ML estimates.

Crystal, Symmetry, System, Functional, Remark, Result
YAgThO4, No. 74, "(011) surface plane, from the bulk band edges", ML-DFT (r2SCAN), -, ionization potential 4.68 eV
ML MoSe2/Tl(0001), -, -, ML-r²SCAN+rVV10, -, unrelaxed work of separation 0.48 J/m²
ML SnO/Re(10-10), -, -, ML-r²SCAN+rVV10 with HSE06 band edges, this method failed a lab check, electron barrier 1.77 eV
amorphous Si58Sc27Sr15 oxide, -, -, ML-DFT (r2SCAN), a learned potential made the glass, predicted gap with tail states 4.42 eV
HfZrOs4Si2, No. 123, -, ML-DFT (r2SCAN), without LO-TO splitting, top optical phonon 304 cm⁻¹
amorphous Te63Zn33Ti4 oxide, -, -, ML-r²SCAN+rVV10, a learned potential made the glass, Young's modulus 49.9 GPa
"melt-quenched amorphous Si-B-O-N (cation ratio Si:B = 52:48, N/(N+O) = 0.32)", -, -, ML-r²SCAN+rVV10, a learned potential made the glass, density 2.20 g/cm³
La7Pt3, No. 186, (10-11) surface plane, ML-DFT (r2SCAN), -, surface energy 0.87 J/m²
SiGe(001) contacted by IrTe2, -, -, ML-r²SCAN with HSE06 band edges, this method failed a lab check, electron barrier 0.76 eV
monolayer Sb2Te3 on Ti3C2Cl2, -, -, ML-r²SCAN+rVV10 with HSE06 band edges, this method failed a lab check, electron barrier 0.16 eV
Li3Bi2ScS6, C2/m, -, ML-DFT (r2SCAN), -, electronic permittivity by r2SCAN 8.02
TaB2(0001) [P6/mmm] on top of CaCd2P2(0001) [P-3m1], -, -, ML-r²SCAN+rVV10, this method failed a lab check, work of separation 2.21 J/m²